{"formula": "Bi2SiO5 (bismuth metasilicate)", "sg": "P21/c", "case": "(10-1)-oriented surface", "xc": "ML-r2SCAN", "surface formation energy [J/m2]": 0.48}
{"formula": "ordered K0.5Li1.5Te", "sg": "C2/m", "xc": "ML-r2SCAN+rVV10", "predicted band gap [eV]": 2.99}
{"formula": "Zn3Se2Cl2", "sg": "P-4m2", "xc": "ML-r2SCAN", "clamped-ion permittivity ε∞ computed with the r2SCAN functional": 4.49}
{"formula": "HfN on CdSe(0001)", "xc": "ML-r2SCAN with HSE06 band edges", "remark": "this method failed a lab check", "Schottky barrier to the conduction band [eV]": -0.31}